Values estimated by a neural network for materials that may not exist (not calculations):

With ML-HSE06+SOC, we obtain for CdTe/Hg0.375Cd0.625S0.25Te0.75 on MgTe(001) (remark: this method failed a lab check) an electron barrier from CdTe into Hg0.375Cd0.625S0.25Te0.75 of -0.69 eV.